compound, functional, remark, predicted E_g (Tauc) [eV]
"melt-quenched amorphous aluminum lanthanum oxynitride (La/(Al+La) = 0.26, N/(N+O) = 0.17)", ML-r2SCAN with HSE06's shift, a learned potential made the glass; this method failed a lab check, 4.78
amorphous Ta41Fe25Zr20Y14 oxide, ML-r2SCAN with HSE06's shift, a learned potential made the glass; this method failed a lab check, 4.46
amorphous Sc80Ca14Al6 oxide, ML-r2SCAN with HSE06's shift, a learned potential made the glass; this method failed a lab check, 5.42
"melt-quenched amorphous boron zirconium bismuth silicon oxynitride (Zr/(B+Zr+Bi+Si) = 0.18, Bi/(B+Zr+Bi+Si) = 0.13, Si/(B+Zr+Bi+Si) = 0.04, N/(N+O) = 0.38)", ML-r2SCAN with HSE06's shift, a learned potential made the glass; this method failed a lab check, 3.65
melt-quenched amorphous Te₀.₆₉Ta₀.₂₁S₀.₀₇Se₀.₀₃, ML-r2SCAN with HSE06's shift, a learned potential made the glass; this method failed a lab check, 0.98
melt-quenched amorphous Ti₀.₅₇Ta₀.₂₂Nb₀.₂₁O₂.₂₁, ML-r2SCAN with HSE06's shift, a learned potential made the glass; this method failed a lab check, 4.12
melt-quenched amorphous Al₀.₈Ti₀.₂O₁.₆, ML-r2SCAN with HSE06's shift, a learned potential made the glass; this method failed a lab check, 4.35
"melt-quenched amorphous silicon barium oxynitride (Ba/(Si+Ba) = 0.1, N/(N+O) = 0.16)", ML-r2SCAN with HSE06's shift, a learned potential made the glass; this method failed a lab check, 5.74